Task: estimate the ML-r²SCAN result for GaCrO3 in R3c.
Answer: shear modulus 113 GPa

Q: What does ML-r²SCAN give for Ni5CdSb in P4/mmm?
A: The plasma frequency ωp is 3.8 eV.

Q: What does ML-r²SCAN give for Sr2ClO2F in Amm2?
A: The me* is 0.7 m_0.

Q: What does ML-r2SCAN with HSE06 band edges give for a vacant F site (Va(F)) in CaHf2F10 in Pc (remark: further charges may be stable)?
A: The E(0/1−) - E_VBM is 8.2 eV.